# ML estimates for known or invented materials

1. RbH10AuC6O5 in Cm: ML-r2SCAN meta-GGA (remark: without LO-TO splitting) highest-frequency Γ mode without LO–TO splitting 3366 cm⁻¹
2. KErS2(0001)/MnPt(101): ML-r²SCAN+rVV10 (remark: this method failed a lab check) work of separation 0.39 J/m^2
3. Na2SbAsO6 in R3: ML-r²SCAN+rVV10 CBM effective mass 0.47 m₀
4. amorphous Ti66Y20Nb14 oxide: ML-r²SCAN+rVV10 (remark: a learned potential made the glass) energy of formation ΔE_f -3.38 eV atom⁻¹
5. zinc citrate dihydrate in P-1: ML-GW (G0W0 from r²SCAN) predicted band-gap energy 7.77 eV
6. SnO2(101) covered by ScVO4(101): ML-r²SCAN+rVV10 with HSE06 band edges ΔE_v (ScVO4 relative to SnO2) -0.07 eV
7. SrW2TeO9 in P21, (101) surface, from the bulk band edges: ML-HSE06 hybrid DFT ionization energy 8.35 eV
8. Ni2IrO5 in C2/m: ML-r²SCAN+U K_0 105 GPa